orthorhombic ScSi(010)/hexagonal Re(0001) | ML-r²SCAN+rVV10 (remark: this method failed a lab check) | ideal work of separation: 3.21 J m⁻²
monoclinic As2Se3(010)/pyrite-type RuTe2(110) | ML-r²SCAN+rVV10 (remark: this method failed a lab check) | ideal work of separation: 0.61 J m⁻²